Estimates, from a fitted model

For each compound: ML-estimated mean atomic volume [Å³]; ML-estimated Young's modulus [GPa]; ML-estimated thermal conductivity λ [W/(m K)]
DyFe3Cl12, 25.6 23 1.36
Tm4Se3N2, 21.8 110 3.32
SrLaPr3O7, 16.09 140 1.36
Zr6Ge5Sn, 19.12 190 9.8
BaPdTeO6, 15.08 100 4.37
LuCu, 19.45 100 43.2
YAgW2O8, 12.84 100 1.93
Al2V3H12N3O12, 9.48 62 2.22
MoI5, 37.3 17 0.98
Hg12As2Se2F21, 17.33 37 0.57
TlAs4F13, 16.37 22 0.74
N6H5O8Tb, 10.74 29 1.38
RbBH6V4Ag2F4, 11.29 74 1.47
ErIrClO4, 14.85 100 3.35
KHf2AgN2O2, 14.52 160 3.14
LiH4PdBr3O2, 15.74 22 1.36
Ba2Mn3Ga6Si3O20, 13.16 110 2.15
Eu2SiO4(RuN2), 12.02 200 6.0
F-43m Y4IrCd0.6Co0.4, 25.6 79 0.94
Sr3AgIr2O9, 13.33 100 1.62
Sr2InSbTe5, 33.6 42 0.51
Ba3VAs3O, 28.2 55 1.14
Pca21 Cr3Ga7ClC13, 12.80 140 8.5
I41/acd MnCoSi2O6, 10.76 150 3.45
SmPd3P, 16.84 120 8.7
LiPr(TeO4)2, 13.00 120 2.59
Cs2K5ErF10, 20.4 35 0.94
GdAl3C3, 12.74 270 11.8
Ti3SnPt2C3, 13.29 200 15.5
KMn3As3H2O12, 12.72 79 2.13
Sr7Fe3Ir3Br2O17, 14.21 110 2.47
Tb3Ir5O12 (I-43m, No. 217), 12.23 180 6.0